Estimates, from a fitted model

Columns: ML-estimated lattice thermal conductivity [W/(m K)]; ML-estimated thermal conductivity κ [W/(m K)]
SbSe 0.68, 1.03
Nb0.86Co0.95Ni0.05Sb 3.80, 6.1
ErSbPd 4.98, 2.68